Predictions of a model fitted to DFT for materials that may not exist (not first-principles results)

ML-r2SCAN with hybrid band edges run on Ti0.6Al0.4O1.8 on top of GaSb (remark: a learned potential made the glass; this method failed a lab check) finished: electron tunneling barrier = 1.1 eV
ML-r2SCAN run on CaHo2S4 [Pnma] (remark: without LO-TO splitting) finished: top zone-centre optical mode = 344 1/cm
ML-r2SCAN+rVV10 run on orthorhombic CdHfCl6 [P2221, no. 17] finished: m_e* = 3 m_e
ML-r2SCAN run on crystalline YZrRu2–Al2O3 interface, interfacial oxygen 7 nm⁻² (remark: a learned potential made the glass) finished: unrelaxed work of adhesion = 2.9 J/m2
ML-r2SCANh run on SiCH2 [P3m1] finished: static relative permittivity = 5.7
ML-r2SCAN+rVV10 run on monoclinic NaYRhBrCl6 [C2/c, no. 15] finished: estimated bandgap energy = 2.0 eV
ML-r2SCAN run on BaInSn3Bi10 [C2/m] finished: free-carrier plasma frequency = 3.6 eV
an ML model of the study of adsorption in HSE06 (starting from r2SCAN+rVV10's structures) run on triclinic TiCdCu2As8S7 [P-1, no. 2], (10-2) slab finished: ΔE_S* (HSE06) = 0.3 eV
ML-r2SCAN run on rhombohedral AuCF6 [R-3, no. 148] finished: m_e* = 6 m_e
ML-HSE06 run on monoclinic TlAsF4 [C2, no. 5] finished: estimated bandgap energy = 5.6 eV
ML-RPBE run on orthorhombic Zr5Ti4Co3Ge8 [Cmcm, no. 63], (010) slab finished: N adsorption energy (RPBE) = -1.1 eV
ML-r2SCAN run on ZnGa2Re [Fm-3m] finished: modulus of rigidity = 35 GPa
ML-HSE06 run on amorphous 37Sc2O3–20.5Al2O3–22SiO2–20.5SrO (mol%) (remark: a learned potential made the glass) finished: estimated electronic band gap taking tail states into account = 5.3 eV
ML-r2SCAN+rVV10 run on amorphous 47.1In2O3–35.3ZnO–17.6GeO2 (mol%) (remark: a learned potential made the glass) finished: energy of formation ΔE_f = -1.7 eV/atom
ML-HSE06 run on Mg4Si3Ni2O12 [P-3], (11-21) surface, from the bulk band edges finished: IP = 7.8 eV
ML-HSE06 run on monoclinic Tl5BiTe4 [C2/m, no. 12], La replacing Tl (remark: further charges may be stable) finished: donor level (+/0) above E_v = 0.5 eV
ML-r2SCAN run on orthorhombic Co3NiPt5 [Imm2, no. 44] finished: ΔE_f = -0.1 eV/atom
ML-r2SCAN run on trigonal Sm2O2Se [P-3m1, no. 164], (10-11) slab, from the bulk band edges (remark: 4f levels left out) finished: IP = 5.2 eV
ML-r2SCAN run on ZnSr(CO3)2 [R-3] finished: m_h = 3.2 m_e
ML-r2SCAN+rVV10 run on amorphous 40.8La2O3–43.7ZrO2–15.5TeO2 (mol%) (remark: a learned potential made the glass) finished: energy of formation ΔE_f = -3.4 eV/atom
ML-r2SCAN run on hexagonal TiZnGa [P63mc, no. 186] finished: electron-phonon resistivity at 300 K = 30 micro-ohm cm
ML-r2SCAN, quasi-harmonic to first order run on rhombohedral Ba2Pt3SbO12 [R-3m, no. 166] finished: α_V/3 at 300 K (r2SCAN) = 7 ppm/K
ML-r2SCAN+rVV10 run on amorphous Si0.59Al0.33Y0.08O1.613N0.121 (remark: a learned potential made the glass) finished: Young's modulus = 96 GPa
ML-r2SCAN+rVV10 run on Ag2CrSbTe4 [P2/m] finished: estimated bandgap energy = 0.0 eV